Surrogate-model predictions

We ran estimated r2SCAN+rVV10 on cubic HfN (100) on a cubic BaNbO3 (110) substrate and found that its work of separation is 1.62 J/m².
We ran estimated r2SCAN+rVV10 on rhombohedral B13C2 (01-12) on an α-Al (111) substrate and found that its work of separation is 2.75 J/m².
We ran estimated r2SCAN+rVV10 on hexagonal NbN (10-10) on an A15 Nb3Au (110) substrate and found that its work of separation is 4.31 J/m².
When cubic LaZn (110) on a cubic TiN (100) substrate is calculated with estimated r2SCAN+rVV10, the work of separation is 1.49 J/m².
When Pnma MoGe2(101) on Fm-3m LiCl(100) is calculated with estimated r2SCAN+rVV10 (remark: this method failed a lab check: work of separation), the work of separation is 0.61 J/m².
We ran estimated r2SCAN+rVV10 on B2 VTc (111) on a cubic RuAl (100) substrate and found that its work of separation is 5.97 J/m².
We ran estimated r2SCAN+rVV10 on hexagonal Ti2InN (0001) on a B2 TiRe (100) substrate and found that its work of separation is 5.52 J/m².
When orthorhombic Pd3Te2 (010) on a tetragonal ZrO2 (001) substrate is calculated with estimated r2SCAN+rVV10 (remark: this method failed a lab check: work of separation), the work of separation is 0.67 J/m².
We ran estimated r2SCAN+rVV10 on I4/mcm CoSn2(101) on P4/mbm V3B2(110) and found that its work of separation is 3.66 J/m².
When cubic La (111) on a hexagonal Zr (10-10) substrate is calculated with estimated r2SCAN+rVV10, the work of separation is 2.55 J/m².
When P63/mmc Hf(0001) on Fm-3m ScAs(100) is calculated with estimated r2SCAN+rVV10, the work of separation is 2.73 J/m².
We ran estimated r2SCAN+rVV10 on tetragonal Ti2N (110) on a bcc Na (100) substrate and found that its work of separation is 1.11 J/m².
We ran estimated r2SCAN+rVV10 on cubic YMg (110) on a rock-salt LiF (100) substrate (remark: this method failed a lab check: work of separation) and found that its work of separation is 0.41 J/m².
We ran estimated r2SCAN+rVV10 on antifluorite Ir2P (110) on a hexagonal MoN (10-11) substrate and found that its work of separation is 3.32 J/m².
We ran estimated r2SCAN+rVV10 on orthorhombic Nb2C (100) on a bcc Na (110) substrate and found that its work of separation is 1.21 J/m².
We ran estimated r2SCAN+rVV10 on hexagonal Mo2GaC (0001) on a tetragonal SnO (001) substrate (remark: this method failed a lab check: work of separation) and found that its work of separation is 2.06 J/m².
We ran estimated r2SCAN+rVV10 on cubic CoAl (111) on a trigonal ZrTe2 (0001) substrate and found that its work of separation is 2.32 J/m².
When hexagonal Nb3Se4 (11-20) on a C15 MgCu2 (100) substrate is calculated with estimated r2SCAN+rVV10, the work of separation is 1.15 J/m².
We ran estimated r2SCAN+rVV10 on P6/mmm VB2(10-12) on P-6m2 NbN(10-10) and found that its work of separation is 3.7 J/m².
When tetragonal TaO2 (101) on a hexagonal WC (11-20) substrate is calculated with estimated r2SCAN+rVV10, the work of separation is 4.02 J/m².
When tetragonal TaO2 (100) on a rhombohedral SbI3 (0001) substrate is calculated with estimated r2SCAN+rVV10 (remark: this method failed a lab check: work of separation), the work of separation is 0.23 J/m².
We ran estimated r2SCAN+rVV10 on hexagonal Tc (0001) on an orthorhombic MoO3 (100) substrate (remark: this method failed a lab check: work of separation) and found that its work of separation is 1.72 J/m².
When tetragonal MnIr (110) on a hexagonal Hf2S (10-12) substrate is calculated with estimated r2SCAN+rVV10, the work of separation is 3.98 J/m².
We ran estimated r2SCAN+rVV10 on fluorite-type NiSi2 (111) on an orthorhombic Fe3Al2Si4 (010) substrate and found that its work of separation is 2.98 J/m².